# Learned estimates of DFT results for known or invented materials

ML-DFT-r2SCAN run on Y5Cu3 (P4/mmm, No. 123) finished: shear modulus of elasticity = 31.9 GPa